Rough figures, taken from calculations and perturbed at random.

The approximate HSE06 segregation energy (from the interior of In0.5Al0.5As) for Zn replacing Al or In at the interface of In₀.₅Al₀.₅As grown on InP(001) (at a coverage of 1.43 × 10¹⁴ atoms cm⁻²) is about -0.03 eV.
System: a Ni/c-BN(001) Schottky junction (remark: this method failed its lab check); functional: approximate r2SCAN with HSE06 band edges; hole barrier: 2.40 eV.
For the migration barrier (along [0 0 1]) for migration of the Mg_{Zr}–V_{Zr} pair in monoclinic zirconium(IV) oxide (charge state -6) (remark: The guest and the vacancy have formal charges of one sign, so they may repel, and be kept together only by the definition), the approximate r²SCAN value is 2.1 eV.
For the upper bound on the migration barrier (in all three dimensions) for interstitial Ta diffusion in zircon-type hafnium(IV) silicate (charge state +2, unpaired electrons: 1), the approximate r²SCAN value is about 2.70 eV.
The table lists the approximate HSE06 binding energy (positive if they attract) (Fermi level at mid-gap) for a Sn-vacancy complex (V_{Si}–Sn_{Si}) in diamond cubic elemental silicon as 1.15 eV.
For substitutional P on Si site 1 (2 Ge and 2 Si neighbors) in layer 3 of the a-Ti₀.₅₀(Si,Ge)0.50/Si₀.₅Ge₀.₅ interface (sample 12), the segregation energy from the bulk at the approximate HSE06+SOC level of theory is -0.70 eV.
Applied to the vacancy-Y pair (V_{N}–Y_{Al}) in wurtzite aluminium nitride, approximate HSE06 gives the binding energy (positive if they attract) (Y_Al(0) + v_N(-2) → Y_Al–v_N(-2)) as about 2.1 eV.
